## triclinic DyInW2O8 (space group No. 2)
ML-r2SCAN results
electron polaron binding: 221 meV

## Sr2CaAg3Sb4 (space group P-4m2)
ML-r²SCAN+rVV10 results
elastic constant (C13): 36 GPa